ML-DFT (r2SCAN) gives LaNi$_{3}$Cu$_{2}$ in P6/mmm a Ranganathan–Ostoja-Starzewski anisotropy index of 0.101. ML-DFT (r2SCAN) gives Cs2F3 in P-1 a Ranganathan–Ostoja-Starzewski anisotropy index of 0.81. ML-DFT (r2SCAN) predicts that Lu3Ti2CuSn3Pt5 in I-43m has a Ranganathan–Ostoja-Starzewski anisotropy index of 0.157. ML-DFT (r2SCAN) predicts that CaCr6F12 in P31 has a Ranganathan–Ostoja-Starzewski anisotropy index of 0.98. ML-DFT (r2SCAN) gives Y4BeSe5 in I4/m a Ranganathan–Ostoja-Starzewski anisotropy index of 1.54. ML-DFT (r2SCAN) predicts that Mg(NH$_{3}$)(BH$_{4}$)$_{2}$ in Pnma has a Ranganathan–Ostoja-Starzewski anisotropy index of 0.54. ML-DFT (r2SCAN) gives ordered RhIn$_{0.5}$Ga$_{0.5}$ in P4/mmm a Ranganathan–Ostoja-Starzewski anisotropy index of 0.35. ML-DFT (r2SCAN) gives BaIn8 in I4/mmm a Ranganathan–Ostoja-Starzewski anisotropy index of 1.70. ML-r2SCAN+rVV10 gives kesterite Li$_{2}$CuPS$_{4}$ a Ranganathan–Ostoja-Starzewski anisotropy index of 0.93. ML-r2SCAN+rVV10 predicts that ordered HfSb$_{0.5}$As$_{0.5}$ in R$\bar{3}$m has a Ranganathan–Ostoja-Starzewski anisotropy index of 1.77. ML-DFT (r2SCAN) predicts that La$_{5}$YAl$_{9}$VCo$_{3}$ in Cm has a Ranganathan–Ostoja-Starzewski anisotropy index of 0.57. ML-DFT (r2SCAN) predicts that Fr5U2O4F9 in P21/c has a Ranganathan–Ostoja-Starzewski anisotropy index of 0.63. ML-r2SCAN+U predicts that Ho$_{2}$Co(SO$_{4}$)$_{2}$(SeO$_{3}$)$_{2}$ in P$\bar{1}$ has a Ranganathan–Ostoja-Starzewski anisotropy index of 1.46. ML-r2SCAN+U predicts that SiMoO$_{4}$ in I4$_{1}$md has a Ranganathan–Ostoja-Starzewski anisotropy index of 1.33. ML-DFT (r2SCAN) gives Mg$_{2}$CuRh$_{4}$Sn in P4/mmm a Ranganathan–Ostoja-Starzewski anisotropy index of 0.42. ML-r2SCAN+U gives Ba2TiMoO6 in Fm-3m a Ranganathan–Ostoja-Starzewski anisotropy index of 0.085.